Estimated by a model fitted to DFT

{"compound": "Si", "system": "substitutional B complexed with a Cl interstitial defect", "method": "ML-HSE06 hybrid DFT", "binding energy of the complex for neutral pair from neutral constituents (positive = bound) [eV]": 1.84}
{"compound": "bixbyite Y2O3", "system": "Mn substituting for Y complexed with Si substituting for O", "method": "ML-predicted HSE06 hybrid DFT", "binding energy of the complex for E_F at the CBM (positive = bound) [eV]": 0.18}
{"compound": "m-ZrO2", "system": "P substituting for Zr complexed with a C interstitial defect", "method": "ML-predicted HSE06 hybrid DFT", "remark": "shallow levels aren't counted", "transition level (5+/3+) above E_v [eV]": 2.23}
{"compound": "h-BN", "space_group": "P63/mmc", "system": "Ba on B's site next to Hf on B's site", "method": "surrogate HSE06 hybrid DFT", "binding energy of the complex for neutral pair from neutral constituents (positive = bound) [eV]": 3.49}
{"compound": "ZnO", "space_group": "P63mc", "system": "Ti migration by the interstitial mechanism, wurtzite, charge +3", "method": "ML-r2SCAN meta-GGA", "migration barrier [eV]": 1.1}
{"compound": "Ga1 Sb1", "system": "B substituting for Ga complexed with a H interstitial defect", "method": "ML-HSE06 hybrid DFT", "binding energy of the complex for (B_Ga–H_i)^1- from B_Ga^0 + H_i^1- (positive = bound) [eV]": 0.74}
{"compound": "α-Al2O3", "space_group": "R-3c", "system": "Ca substituting for Al complexed with Ga substituting for O", "method": "surrogate HSE06 hybrid DFT", "binding energy of the complex for neutral pair from neutral constituents (positive = bound) [eV]": 3.86}
{"compound": "β-Ga2O3", "space_group": "C2/m", "system": "Si on Ga's site next to interstitial F", "method": "ML-estimated HSE06 hybrid DFT", "binding energy of the complex for E_F at midgap (positive = bound) [eV]": 0.41}